compound; space group; system; functional; remark; result
AgScSe2; I-42d; Ag_Sc defect, Δμ at the growth limit of lowest defect ΔHf; ML-r2SCAN with HSE06 band edges; further charges may be stable; defect formation enthalpy with the Fermi energy at midgap 0.56 eV
amorphous Sb59La41 oxynitride with 39% N; -; -; an ML model of a learned potential; -; specific mass 5.52 g/cc